Output of a DFT surrogate

| Crystal | Symmetry | System | Theory | Formation enthalpy [eV] |
|---|---|---|---|---|
| Ag3AsS4 | Pmn21, No. 31 | neutral Ag vacancy, Ag-rich | ML-r2SCAN meta-GGA | 0.77 |